At the ML-DFT-r2SCAN level, hexagonal Ca$_2$LaYS$_4$ (calcium lanthanum yttrium sulfide) (P6$_3$/mmc) shows a localized surface plasmon resonance quality factor −ε$_1$/ε$_2$ at 633 nm of 0.19.
According to ML-DFT-r2SCAN, Tm4Mg9Al13V4Mo3 (P-6m2) has a localized surface plasmon resonance quality factor −ε$_1$/ε$_2$ at 633 nm of 0.10.
According to ML-r²SCAN+rVV10, NdAg4Sn6As3 (R3m) has a localized surface plasmon resonance quality factor −ε$_1$/ε$_2$ at 633 nm of 0.07.
According to ML-DFT-r2SCAN, tetragonal In$_4$S$_3$ (indium sulfide) (I4/mmm) has a localized surface plasmon resonance quality factor −ε$_1$/ε$_2$ at 633 nm of 0.02.
According to ML-DFT-r2SCAN, Ni5PtZn4 (P4/mmm) has a localized surface plasmon resonance quality factor −ε$_1$/ε$_2$ at 633 nm of 0.57.
At the ML-DFT-r2SCAN level, CaTh6Tl2Zn5Pb2 (P-1) shows a localized surface plasmon resonance quality factor −ε$_1$/ε$_2$ at 633 nm of 0.11.
At the ML-DFT-r2SCAN level, tetragonal intermetallic Sc$_5$IrPd$_4$ (P4/mmm) shows a localized surface plasmon resonance quality factor −ε$_1$/ε$_2$ at 633 nm of 0.75.
According to ML-DFT-r2SCAN, MoGe6Hg2 (C2/m) has a localized surface plasmon resonance quality factor −ε$_1$/ε$_2$ at 633 nm of 0.01.
According to ML-DFT-r2SCAN, trigonal Mg$_6$Al$_8$Cu$_4$B$_{15}$ (magnesium aluminum copper boride) (P$\bar{3}$1m) has a localized surface plasmon resonance quality factor −ε$_1$/ε$_2$ at 633 nm of 0.21.
According to ML-DFT-r2SCAN, hexagonal intermetallic Sc$_2$HfTl$_6$ (P6/mmm) has a localized surface plasmon resonance quality factor −ε$_1$/ε$_2$ at 633 nm of 0.23.
According to ML-DFT-r2SCAN, Mg3Cr6InAg4Au18 (R3m) has a localized surface plasmon resonance quality factor −ε$_1$/ε$_2$ at 633 nm of 0.68.
At the ML-DFT-r2SCAN level, orthorhombic intermetallic Pd$_3$Cu$_3$Au$_2$ (Pmmm) shows a localized surface plasmon resonance quality factor −ε$_1$/ε$_2$ at 633 nm of 0.53.
According to ML-DFT-r2SCAN, trigonal Pr$_4$Ag$_3$Ge$_2$ (praseodymium silver germanide) (P$\bar{3}$m1) has a localized surface plasmon resonance quality factor −ε$_1$/ε$_2$ at 633 nm of 0.04.
At the ML-DFT-r2SCAN level, orthorhombic intermetallic Mo$_2$Ga$_3$La$_3$ (Pmmm) shows a localized surface plasmon resonance quality factor −ε$_1$/ε$_2$ at 633 nm of 0.03.
According to ML-DFT-r2SCAN, orthorhombic intermetallic CrPd$_4$Pt (Pmmm) has a localized surface plasmon resonance quality factor −ε$_1$/ε$_2$ at 633 nm of 0.67.
According to ML-DFT-r2SCAN, Sr2IrSn6 (I4/mmm) has a localized surface plasmon resonance quality factor −ε$_1$/ε$_2$ at 633 nm of 0.21.